ML-DFT-r2SCAN gives Cd$_{2}$Pd$_{3}$O$_{8}$ (P2$_{1}$/c) (for T = 300 K) a lattice thermal conductivity κ$_{l}$ in the absence of isotopic disorder of 9 W m-1 K-1.
ML-DFT-r2SCAN gives CuAl3O6 (P-3m1) (at 300 K) a lattice thermal conductivity κ$_{l}$ in the absence of isotopic disorder of 25 W m-1 K-1.
ML-r2SCAN+rVV10 predicts that C$_{7}$H$_{11}$N$_{3}$O$_{5}$ (Pbca) has an isotopically pure average lattice thermal conductivity at 300 K (r2SCAN, BTE) of 1.5 W m-1 K-1.
ML-r2SCAN+rVV10 predicts that ordered Mg$_{0.25}$Hg$_{0.25}$Zn$_{0.5}$Se (I$\bar{4}$) has an isotopically pure average lattice thermal conductivity at 300 K (r2SCAN, BTE) of 2.2 W m-1 K-1.
ML-DFT-r2SCAN gives Pb$_{3}$TeO$_{6}$ (P2$_{1}$2$_{1}$2) an isotopically pure average lattice thermal conductivity at 300 K (r2SCAN, BTE) of 0.8 W m-1 K-1.
ML-r2SCAN+rVV10 predicts that AgBiS2 (I-42d) (at 300 K) has a lattice thermal conductivity κ$_{l}$ in the absence of isotopic disorder of 0.5 W m-1 K-1.
ML-DFT-r2SCAN gives MgHg$_{2}$Se$_{3}$ (Cc) an isotopically pure average lattice thermal conductivity at 300 K (r2SCAN, BTE) of 0.5 W m-1 K-1.
ML-r2SCAN+rVV10 predicts that BiYS3 (P21/m) (temperature: 300) has an isotopically pure average lattice thermal conductivity at 300 K (r2SCAN, BTE) of 2.8 W m-1 K-1.